Machine-learned estimates follow: all values approximate what the named method would give, and none is a calculation or measurement. Some random noise has been added.

The predicted interfacial dopant segregation energy for substitutional Sb on the Si site at the boundary between Si (100) and a film of Au3Cu (remark: an idealized interface), using ML-r2SCAN, is about -0.9 eV.
Next is a chromium–chromium defect pair (Cr$_{Si}$–Cr$_{i}$) in β-Si$_3$N$_4$, where ML-HSE06 puts the binding energy of the complex (> 0 is attractive) for neutral pair from neutral constituents at 4.59 eV.
Question: For a dopant-vacancy complex of composition Te2AsV in diamond-cubic Ge (Fd-3m), what is the total binding energy (fully separated minus clustered, neutral charge states throughout) in ML-HSE06? Answer: about 6.05 eV.
We report the ML-r2SCAN+rVV10 relaxed separation work for the In (101)/Al-terminated 211 MAX-structured Ti2AlN (0001) stack with 5.8 atoms/nm² of O between the layers (remark: this method has passed no lab check, and failed one on pairs that react) as 0.8 J/m^2.
Evaluating the E_bind (neutral pair from neutral constituents, energy cost of separating the pair) for the Ru–Sc complex (Ru_Si–Sc_i) in diamond cubic elemental silicon with ML-HSE06 gives about 1.6 eV.
The ML-HSE06 value of the full dissociation energy (cost of separating the cluster into a vacancy and individual dopants, all neutral) for the vacancy-dopant cluster NBV in diamond cubic Si (Fd-3m) is about 3.2 eV.
System: substitutional N on the Si site in the interfacial region of Sr/Si (110) (remark: an idealized interface); functional: ML-r2SCAN; energy of segregation (dopant at the optimal interface site minus dopant in the semiconductor): -3.8 eV.
The value we adopt for the ML-HSE06 binding energy (positive means attraction) for neutral defects of the As–Cu complex (As<sub>Ge</sub>–Cu<sub>i</sub>) in Ge (germanium) is 0.30 eV.
The value we adopt for the ML-HSE06 pair binding energy (positive means attraction) for neutral pair from neutral constituents of a pair made of vanadium replacing Ge and an interstitial Co atom in quartz-type GeO2 is 1.1 eV.
Evaluating the binding energy for neutral pair from neutral constituents (> 0 is attractive) for the complex formed by a S monovacancy and a substitutional vanadium impurity at the W site in 2H-tungsten disulphide with ML-HSE06 gives about 0.0 eV.
The table lists the ML-HSE06 Eb (neutral defects, isolated defects minus complex) for a substitutional Mn dopant adjacent to Zr at an interstitial site (Mn_Ge–Zr_i) in Ge as 2.32 eV.
Our ML-HSE06 estimate of the binding energy (energy released when two neutral defects form a neutral pair) for a single Cr adatom and Ag on the Mo sublattice in adjacent positions in the monolayer MoSe2 lattice is 2.6 eV.
ML-r2SCAN | one O atom in an interstitial position sitting between the amorphous Lu0.8Ti0.2O1.6 film and the Si (100) surface (remark: an idealized interface; a learned potential made the glass) | energy of segregation (dopant at the optimal interface site minus dopant in the semiconductor) | -0.69 eV
